Estimated by a model fitted to DFT

Crystal	Space group	System	Functional	Result
α-quartz SiO2	P3221	first-neighbour pair formed by C at an interstitial site and a single Cu interstitial	surrogate HSE06	binding energy for E_F pinned at the conduction band's bottom 0.23 eV
monoclinic ZrO2	-	Ba replacing a Zr atom paired with W on the Zr site	ML-estimated HSE06	binding energy (positive if they attract) (Ba_Zr(-2) + W_Zr(0) → Ba_Zr–W_Zr(-2)) 0.2 eV
monoclinic HfO2	-	Ni on Hf's site next to P on Hf's site	estimated HSE06	binding energy (positive if they attract) (Fermi level at the conduction band's bottom) -0.81 eV
4H-SiC	-	Ru substituting for C paired with interstitial Cu at nearest-neighbour distance	estimated HSE06	pair binding energy for a Fermi level at the conduction band's bottom 0.89 eV
2H-WS2	P63/mmc	nearest-neighbor pair of an O_i interstitial and an oxygen interstitial	ML-HSE06	pair binding energy for a Fermi level at mid-gap 0.57 eV
zinc-blende ZnSe	-	Nb on Zn's site next to Sc on Zn's site	estimated HSE06	neutral binding energy 0.58 eV
diamond cubic Si	Fd-3m	Fe_Si-S_Si complex	ML-HSE06	binding energy (Fermi level at the valence band's top) 0.5 eV
zinc-blende GaAs	-	B on Ga's site next to Ba on Ga's site	surrogate HSE06	equilibrium binding energy at the valence band's top 0.54 eV
wurtzite ZnO	-	K on the Zn sublattice directly beside a single Zn vacancy	estimated HSE06	complex binding energy, K_Zn(-1) + v_Zn(+1) → K_Zn–v_Zn(0) 1.95 eV
wurtzite GaN	-	Re on Ga's site next to a vacancy of N	ML-HSE06	binding energy (positive if they attract) (Fermi level at the conduction band's bottom) 2.33 eV
β-Si3N4	-	substitutional Li on the Si site and Sn occupying one Si site on neighbouring sites	surrogate HSE06	binding energy of the pair in charge state -3 0.1 eV
Hf0.5Zr0.5O2 in hafnia's polar orthorhombic form, with Hf and Zr in alternate (001) planes	-	H_i defect adjacent to Sb substituting for Zr	surrogate HSE06	binding energy with pair and constituents neutral 2.18 eV
zinc-blende AlAs	-	extra Li atom between lattice sites adjacent to a single Ag atom replacing Al	surrogate HSE06	binding energy for Ag_Al(-2) + Li_i(+1) → Ag_Al–Li_i(-1) 1.05 eV
tetragonal SrTiO3	-	V_Sr defect directly beside the Fe_i defect	ML-estimated HSE06	fixed-charge binding energy (q = +1) 1.6 eV
rhombohedral LaAlO3	-	C on O's site next to Ca on La's site	estimated HSE06	neutral-state association energy 2.71 eV
theta-Al2O3	C2/m	titanium replacing an aluminum atom next to an Y_Al substitution	ML-estimated HSE06	fixed-charge binding energy (q = 0) 0.09 eV
bulk hexagonal BN	-	Ba on B's site next to Re on B's site	surrogate HSE06	complex binding energy for total charge +1 2.38 eV
zinc-blende InP	-	substitutional As on the In site adjacent to Ca at a site normally held by In	estimated HSE06	complex binding energy, As_In(0) + Ca_In(-1) → As_In–Ca_In(-1) 0.23 eV
ceria (CeO2)	Fm-3m	complex of an extra, interstitial H atom and a Ni interstitial	ML-estimated HSE06	charge-neutral pair binding energy 0.41 eV
hafnon, HfSiO4	-	Mg-on-Hf substitution and Si occupying one Hf site side by side	surrogate HSE06	fixed-charge binding energy (q = -1) 0.76 eV
β-Ga2O3	-	F-on-O substitution adjacent to a single Ga interstitial	estimated HSE06	binding energy of the pair in charge state 0 0.32 eV
diamond-cubic Ge	Fd-3m	Ga_Ge-Mn_i pair	estimated HSE06	fixed-charge binding energy for Ga_Ge(-1) + Mn_i(+1) → Ga_Ge–Mn_i(0) 0.54 eV
cubic BAs	-	N in place of one As atom next to a missing As atom	ML-predicted HSE06	neutral binding energy 0.63 eV
zinc-blende GaP	-	1NN complex of substitutional La on the Ga site with the Na-on-Ga substitution	ML-HSE06	binding energy (positive if they attract) (La_Ga(0) + Na_Ga(-2) → La_Ga–Na_Ga(-2)) 0.04 eV
zircon-type ZrSiO4	-	K on Zr's site next to a vacancy of Si	estimated HSE06	E_B (neutral) 2.62 eV
zinc-blende ZnS	F-43m	nearest-neighbor pair of a vacancy on the S site and a Ti atom occupying a Zn site	ML-HSE06	binding energy (positive if they attract) (between neutral defects) 0.84 eV
rock-salt MgO	-	V_O defect paired with Hf at a site normally held by Mg at nearest-neighbour distance	ML-predicted HSE06	binding energy for E_F pinned at mid-gap -0.33 eV
InGaZnO4	P2/m	Mn_Ga-Ti_In complex, an ordered alloy	ML-estimated HSE06	reaction energy gain for Mn_Ga(+1) + Ti_In(+1) → Mn_Ga–Ti_In(+2) -0.22 eV
zinc-blende SiGe	-	nearest-neighbor pair of a vacant germanium site and beryllium in place of one germanium atom, an ordered alloy	surrogate HSE06	binding energy, neutral complex from neutral partners 0.87 eV
C	Fd-3m	interstitial Cr beside B at a C site	ML-estimated HSE06	binding energy of the complex formed via B_C(-1) + Cr_i(0) → B_C–Cr_i(-1) 0.57 eV
bixbyite In2O3	-	Be on In's site next to interstitial Li	surrogate HSE06	binding energy when E_F lies at mid-gap 0.98 eV